Rough figures, taken from calculations and perturbed at random

One Y atom in place of a host Hf atom in the first coordination shell of the Cu_i defect in monoclinic HfO2 was studied in approximate HSE06, where its pair binding energy at total charge +2 equals 0.75 eV.
Al on Ga's site next to Li on Ga's site in wurtzite GaN was studied in approximate HSE06, where its ε(-1/-2) above the valence band maximum equals 1.25 eV.
Within approximate HSE06, diffusing Co interstitials in charge state +1 in 4H-SiC (unpaired electrons: 2) is found to have a rate-limiting migration barrier (within the (0 0 1) plane) of 2.21 eV.
B_C with a neighbouring V_C [-1] in C in Fd-3m (diamond-cubic, unpaired electrons: 2) was studied in approximate r2SCAN, where its rate-limiting migration barrier (in all three dimensions) equals 4.64 eV.
Lanthanum substituting for zirconium paired with a N_O substitution in Hf0.5Zr0.5O2 in hafnia's polar orthorhombic form, with Hf and Zr in alternate (001) planes was studied in approximate HSE06, where its E(0/-2) − E_VBM equals 2.52 eV.
Within approximate HSE06, a complex of substitutional La on the Zr sublattice and N on the O site in monoclinic ZrO2 (remark: the host may rearrange around La_Zr–N_O(+6); La_Zr–N_O(+6) may not be converged; the host may rearrange around La_Zr(+1)) is found to have a complex binding energy, La_Zr(+1) + N_O(+5) → La_Zr–N_O(+6) of 0.84 eV.
Within approximate HSE06, Ca on Y's site next to Zr on Y's site in bixbyite Y2O3 is found to have a transition level above valence band (0/-1) of 4.91 eV.
F(O) diffusing via V(O) in the +1 charge state in Al2O3 (θ-phase) was studied in approximate r2SCAN (remark: At the highest saddle the closed shell isn't the lowest electronic state), where its migration barrier (along [0 1 0]) equals 4.55 eV.